# Values estimated by a neural network (not first-principles results)

formula	symmetry	case	method	remark	result
Cd20O16S3Se	P1, No. 1	-	ML-HSE06	-	electronic permittivity 5.09
Sr2CaAl5	Cmcm	(001) surface	ML-r2SCAN	-	surface energy 0.75 J/m²
Li2O	Fm-3m	(331) surface, from the bulk band edges	ML-r2SCAN	-	ionization potential 4.81 eV
B9Ge5La8Ni15Si	C222, No. 21	(511)-oriented surface	ML-r2SCAN	-	surface energy 1.43 J/m²
Ag7Ba3HfKTe9	P1, No. 1	-	ML-r2SCAN and r2SCAN+rVV10	-	static permittivity 13.2
In0.375Ga0.625As0.4375Sb0.5625/Cd0.3125Mg0.6875S0.1875Te0.8125 on Cd0.3125Mg0.6875S0.1875Te0.8125(001)	-	-	ML-HSE06+SOC	this method failed a lab check	hole barrier from the first layer into the second 1.15 eV
Nb2NiO19Pm5W2	R3c, No. 161	-	ML-r2SCAN+U and HSE06	-	static permittivity 31.7
PbHf0.25Ti0.75O3/AgNbO3 on NaNbO3(001)	-	-	an ML model of a dielectric-dependent hybrid+SOC	this method failed a lab check	electron barrier from the first layer into the second -0.49 eV
Hf-Nb-Sn compound HfNb2Sn	P4/mmm, No. 123	-	ML-r2SCAN	-	bulk modulus 147 GPa
hafnium scandium nitride Hf2ScN	P6_3/mmc, No. 194	(0001)-oriented surface	ML-RPBE	-	adsorption energy of H by RPBE -1.27 eV
Nb-Fe-Ni compound NbFe2Ni8	C2/m, No. 12	-	ML-r2SCAN	-	plasma frequency 2.96 eV
amorphous Al57Si23Mg15Ti5 oxide	-	-	ML-r2SCAN	a learned potential made the glass	formation energy -3.05 eV/atom
melt-quenched amorphous Ge25Sb35Se40 (at.%)	-	-	ML-HSE06	a learned potential made the glass	estimated gap without tail states 1.45 eV
Ag-Au-Ga compound Ag4AuGa	Pmm2, No. 25	-	ML-r2SCAN	-	estimated band gap 0.00 eV
ZrAsO4	Cm	-	ML-r2SCAN	-	energy of formation -2.47 eV per atom
Imma Zn2SnO4(001) [spinel (100)] with a Pnnm PtO2(110) overlayer	-	-	ML-r2SCAN+rVV10 with HSE06 band edges	-	valence offset (film less substrate) 0.18 eV
non-crystalline hafnium aluminum silicon oxide (Hf0.43Al0.3Si0.27O1.85)	-	-	ML-r2SCAN	a learned potential made the glass	static dielectric constant 10.8
hafnium tantalum germanide Hf5TaGe4	P4/m, No. 83	(121)-oriented surface	ML-r2SCAN	-	surface energy 1.98 J/m²
Co-Ni-Al compound CoNi4Al3	P4/mmm, No. 123	(104)-oriented surface	ML-RPBE	-	adsorption energy of O by RPBE -0.35 eV
amorphous Si47Y35Al18 oxide	-	-	ML-r2SCAN	a learned potential made the glass	formation energy -3.27 eV/atom
gallium dysprosium sulfide GaDyS3	Cc, No. 9	-	ML-HSE06	-	electronic permittivity 5.51
NOSe2Tb3	C2/m, No. 12	F-for-O substitution (FO)	ML-DD-RSH-CAM	further charges may be stable; 4f levels left out	transition level above valence band (+1/0) 3.29 eV
MoO5Te	P1, No. 1	-	ML-r2SCAN	-	mean electron mass 2.44 electron masses
magnesium manganese gallium oxide MgMn2Ga2O8	Imm2, No. 44	Ga–Mn exchange defect, charge: 0	ML-r2SCAN+U	-	energy to exchange two nearby atoms 0.51 eV
P6_3mc CdS(10-10)/R3m InSe(0001) stack, lattice match 2	-	-	ML-r2SCAN+rVV10	this method failed a lab check	work of separation 0.28 J/m²
Sr2Cu2ThS5	C2/m	(10-1) surface	ML-r2SCAN	-	ionization potential 5.06 eV
Sr7Ge2CO13	Pnma	interstitial O	ML-HSE06	further charges may be stable	transition level above valence band (+1/0) 0.76 eV
Y2Cr2SiCO10	C2/c	-	ML-r2SCAN+U	without LO-TO splitting	top optical phonon 1288 cm⁻¹
pyrochlore Ho2O7Pt2	-	(100)-oriented surface, from the bulk band edges	ML-r2SCAN	4f levels left out	ionization potential 4.37 eV
V3Cu2AgPd15	Pmm2	-	ML-r2SCAN	-	bulk modulus 178 GPa
KTaO3–PbHfO3 heterointerface, pseudomorphic on YLuO3(001)	-	-	an ML model of a dielectric-dependent hybrid+SOC	this method failed a lab check	hole barrier from the first layer into the second -0.79 eV
CoInKScZn12	P-6m2, No. 187	-	ML-r2SCAN	-	estimated band gap 0.00 eV